The ML-estimated optical dielectric constant of the sodium titanium antimonide Na8TiSb4 is of order 7.5.
Inset: Ga0.9Sc0.1BiTeO6; ML-estimated dielectric constant ε_∞ = 4.5.
OK so NbAgGeO5 [Pnma, orthorhombic] has an ML-estimated high-frequency dielectric constant of 4.40.